Rough figures, taken from calculations and perturbed at random

monoclinic HfO2, N_O-Nb_Hf pair
functional: approximate HSE06
remark: the host may rearrange around N_O–Nb_Hf(+4)
ε(+5/+4) above the valence band maximum: 1.45 eV